Machine-learning estimates, not calculations

Within surrogate DFT-HSE06, Al on Zr's site next to interstitial Cr in HfZrO4 (space group Pc) (an ordered alloy) is found to have a binding energy (energy cost of separating the pair) for Al_Zr′ + Cr_i× ⇌ (Al_Zr–Cr_i)′ of 0.52 eV.